In0.75Ga0.25As0.5625P0.4375/In0.9375Ga0.0625As0.3125P0.6875 on In0.5Ga0.5As(110) by ML-HSE06 with spin–orbit coupling (remark: this method failed a lab check) → CBO (In₀.₉₃₇₅Ga₀.₀₆₂₅As₀.₃₁₂₅P₀.₆₈₇₅ relative to In₀.₇₅Ga₀.₂₅As₀.₅₆₂₅P₀.₄₃₇₅) 0.08 eV
In0.1875Al0.75Ga0.0625As/Al0.125Ga0.875As0.75P0.25 on GaAs(001) by ML-HSE06 with spin–orbit coupling (remark: this method failed a lab check) → CBO (Al₀.₁₂₅Ga₀.₈₇₅As₀.₇₅P₀.₂₅ relative to In₀.₁₈₇₅Al₀.₇₅Ga₀.₀₆₂₅As) 0.03 eV
In₀.₈₇₅Ga₀.₁₂₅P/Hg₀.₆₈₇₅Cd₀.₃₁₂₅S₀.₈₁₂₅Te₀.₁₈₇₅ heterojunction, (001) orientation, at the in-plane lattice constant of InP by ML-HSE06 with spin–orbit coupling (remark: this method failed a lab check) → CBO (Hg₀.₆₈₇₅Cd₀.₃₁₂₅S₀.₈₁₂₅Te₀.₁₈₇₅ relative to In₀.₈₇₅Ga₀.₁₂₅P) -0.83 eV
Al0.125Ga0.875N/In0.125Al0.25Ga0.625N on GaN(0001) by ML-HSE06 with spin–orbit coupling (remark: this method failed a lab check) → CBO (In₀.₁₂₅Al₀.₂₅Ga₀.₆₂₅N relative to Al₀.₁₂₅Ga₀.₈₇₅N) -0.23 eV
Si0.125Ge0.875/In0.125Al0.6875Ga0.1875P on InP(001) by ML-HSE06 with spin–orbit coupling (remark: this method failed a lab check) → CBO (In₀.₁₂₅Al₀.₆₈₇₅Ga₀.₁₈₇₅P relative to Si₀.₁₂₅Ge₀.₈₇₅) 0.13 eV
InP/In₀.₀₆₂₅Al₀.₅₆₂₅Ga₀.₃₇₅As₀.₄₃₇₅Sb₀.₅₆₂₅ heterojunction, (001) orientation, at the in-plane lattice constant of In₀.₂₅Al₀.₇₅As by ML-HSE06 with spin–orbit coupling (remark: this method failed a lab check) → CBO (In₀.₀₆₂₅Al₀.₅₆₂₅Ga₀.₃₇₅As₀.₄₃₇₅Sb₀.₅₆₂₅ relative to InP) 0.64 eV
In₀.₆₂₅Al₀.₃₇₅As₀.₂₅P₀.₇₅/In₀.₆₂₅Al₀.₃₇₅As heterojunction, (001) orientation, at the in-plane lattice constant of AlAs₀.₆₂₅P₀.₃₇₅ by ML-HSE06 with spin–orbit coupling (remark: this method failed a lab check) → CBO (In₀.₆₂₅Al₀.₃₇₅As relative to In₀.₆₂₅Al₀.₃₇₅As₀.₂₅P₀.₇₅) -0.29 eV
Zn₀.₆₂₅Cd₀.₃₇₅Se₀.₈₇₅Te₀.₁₂₅/MgS₀.₅Te₀.₅ heterojunction, (001) orientation, at the in-plane lattice constant of Zn₀.₂₅Cd₀.₇₅Se by ML-HSE06 with spin–orbit coupling (remark: this method failed a lab check) → CBO (MgS₀.₅Te₀.₅ relative to Zn₀.₆₂₅Cd₀.₃₇₅Se₀.₈₇₅Te₀.₁₂₅) 1.09 eV
In0.125Ga0.875As/AlAs on GaAs0.1875P0.8125(001) by ML-HSE06 with spin–orbit coupling (remark: this method failed a lab check) → CBO (AlAs relative to In₀.₁₂₅Ga₀.₈₇₅As) -0.21 eV
In₀.₃₁₂₅Al₀.₁₂₅Ga₀.₅₆₂₅P₀.₄₃₇₅Sb₀.₅₆₂₅/In₀.₆₂₅Ga₀.₃₇₅As₀.₁₈₇₅P₀.₈₁₂₅ heterojunction, (001) orientation, at the in-plane lattice constant of InAs by ML-HSE06 with spin–orbit coupling (remark: this method failed a lab check) → CBO (In₀.₆₂₅Ga₀.₃₇₅As₀.₁₈₇₅P₀.₈₁₂₅ relative to In₀.₃₁₂₅Al₀.₁₂₅Ga₀.₅₆₂₅P₀.₄₃₇₅Sb₀.₅₆₂₅) -0.34 eV
Al₀.₀₆₂₅Ga₀.₉₃₇₅As/Si₀.₃₄₃₇₅Ge₀.₆₅₆₂₅ heterojunction, (001) orientation, at the in-plane lattice constant of Si by ML-HSE06 with spin–orbit coupling (remark: this method failed a lab check) → CBO (Si₀.₃₄₃₇₅Ge₀.₆₅₆₂₅ relative to Al₀.₀₆₂₅Ga₀.₉₃₇₅As) -0.13 eV
In0.5625Ga0.4375As/InP on AlAs0.875Sb0.125(001) by ML-HSE06 with spin–orbit coupling (remark: this method failed a lab check) → CBO (InP relative to In₀.₅₆₂₅Ga₀.₄₃₇₅As) 0.28 eV
In₀.₆₈₇₅Ga₀.₃₁₂₅As/ZnS₀.₅Te₀.₅ heterojunction, (001) orientation, at the in-plane lattice constant of Si₀.₄₃₇₅Ge₀.₅₆₂₅ by ML-HSE06 with spin–orbit coupling (remark: this method failed a lab check) → CBO (ZnS₀.₅Te₀.₅ relative to In₀.₆₈₇₅Ga₀.₃₁₂₅As) 0.97 eV
Al0.3125Ga0.6875As/AlAs0.875Sb0.125 on GaAs(001) by ML-HSE06 with spin–orbit coupling (remark: this method failed a lab check) → CBO (AlAs₀.₈₇₅Sb₀.₁₂₅ relative to Al₀.₃₁₂₅Ga₀.₆₈₇₅As) -0.21 eV
In₀.₅Ga₀.₅Sb/Hg₀.₁₈₇₅Mg₀.₈₁₂₅S₀.₄₃₇₅Te₀.₅₆₂₅ heterojunction, (110) orientation, at the in-plane lattice constant of GaSb by ML-HSE06 with spin–orbit coupling (remark: this method failed a lab check) → CBO (Hg₀.₁₈₇₅Mg₀.₈₁₂₅S₀.₄₃₇₅Te₀.₅₆₂₅ relative to In₀.₅Ga₀.₅Sb) 0.10 eV
ZnSe₀.₇₅Te₀.₂₅/In₀.₈₁₂₅Al₀.₀₆₂₅Ga₀.₁₂₅P heterojunction, (001) orientation, at the in-plane lattice constant of GaAs by ML-HSE06 with spin–orbit coupling (remark: this method failed a lab check) → CBO (In₀.₈₁₂₅Al₀.₀₆₂₅Ga₀.₁₂₅P relative to ZnSe₀.₇₅Te₀.₂₅) -0.25 eV